Furthermore, As2S8Sr3 (R-3c) exhibits an ML-estimated bandgap of 2.40 eV.
At ambient conditions the ML-estimated E_g of EuLa2Pd9S28Sb6 is 1.0 eV.
% Li0.95Zn0.1Ga0.05Ge1.9N3: ML-estimated fundamental band gap = 4.10 eV
The ML-estimated energy gap of O21Si2Y6Zr4 equals 6.33 eV.
pretty sure the ML-estimated fundamental gap of Sr0.92In0.08S is 3.1 electron-volts
For comparison, Zn0.85S0.76Ga0.15P0.24 has an ML-estimated band gap of 3.21 eV.
entry: O21Se6V2Zn4 | ML-estimated fundamental band gap | 3.21 eV
ordered MgTe0.8Se0.2 (F-43m)? ML-estimated forbidden gap is 3.42 eV.